Machine-learning estimates, not calculations

Calculations on Pm-3m CuAu<sub>3</sub> (100) grown on P2<sub>1</sub>/c ZrO<sub>2</sub> (111) with surrogate r²SCAN+rVV10 (remark: this method failed a lab check: work of separation) yield an ideal work of separation (W<sub>sep</sub>) of 1.06 J m-2.
Calculations on P-4m2 AlGaAs<sub>2</sub> (001) [zincblende (100)] grown on Fd-3m MgAl<sub>2</sub>O<sub>4</sub> (100) with surrogate r²SCAN+rVV10 yield an ideal work of separation (W<sub>sep</sub>) of 1.43 J m-2.
With surrogate r²SCAN+rVV10, we obtain for P4/mmm FePt (101) grown on R-3m TlBiS<sub>2</sub> (0001) (remark: this method failed a lab check: work of separation) an ideal work of separation (W<sub>sep</sub>) of 0.69 J m-2.
Calculations on Fd-3m NdMg<sub>2</sub> (110) grown on P4/mmm MnPt (001) with surrogate r²SCAN+rVV10 yield an ideal work of separation (W<sub>sep</sub>) of 2.9 J m-2.
With surrogate r²SCAN+rVV10, we obtain for Fd-3m LiGa(100) on P63/mmc AuSn(10-11) an ideal work of separation (W<sub>sep</sub>) of 1.77 J m-2.
With surrogate r²SCAN+rVV10, we obtain for P4<sub>2</sub>/mnm IrO<sub>2</sub> (100) grown on Fm-3m Ag (100) an ideal work of separation (W<sub>sep</sub>) of 1.46 J m-2.
Calculations on Zr (0001) in contact with Ta<sub>3</sub>N<sub>5</sub> (011) (pseudobrookite structure) with surrogate r²SCAN+rVV10 (remark: this method failed its lab check) yield a separation work of 3.14 J m-2.
Calculations on Fm-3m Cs<sub>2</sub>GeF<sub>6</sub> (110) grown on Pnma GaO<sub>2</sub>H (100) with surrogate r²SCAN+rVV10 yield an ideal work of separation (W<sub>sep</sub>) of 0.38 J m-2.